Estimates, from a fitted model

Each compound, then its ML-estimated energy gap [eV]
strontium iridium bismuth oxide SrIr1.98Bi0.02O6 is 0.16
CsCl0.96Br0.04 is 7.97
potassium sodium nickel sulfide K0.2Na0.6Ni1.6S2 is 0.95
OsAs0.95Sm0.05S is 1.19
KEr0.08In0.92SnS4 is 2.40
EuBiMo0.06W1.94O9 is 3.65
Ag2PrAlSe4 is 1.60
Ba0.99Ti0.01As0.01Se0.99 is 3.04
Zn0.05Mg0.95Sb2O6 is 3.93
samarium ytterbium silver oxide Sm0.5Yb0.5AgO2 is 3.20
Cs2WO0.61Cl5.39 is 1.24
TaCrSiO6 is 3.18
B2Ba9N8 is 1.59
cesium lutetium zinc selenide CsLuZnSe3 is 2.56
tetragonal TmCdBrO2 (I4/mmm, tetragonal) is 3.84
lanthanum hafnium fluoride La2HfF10 is 8.70
Ba3Sb4S9 is 2.02
hexagonal WSe1.49Te0.51 (P-6m2, hexagonal) is 1.46
K3Ga3Si7S20 is 3.72
Al0.6Tl2InGa0.4Te4 is 1.02
magnesium titanium manganese oxide Mg3Ti2MnO9 is 2.60
Al0.9Ga0.1As0.559Sb0.441 is 1.58
Cu6AsS5Cl is 1.55
ScAsSe3 is 1.11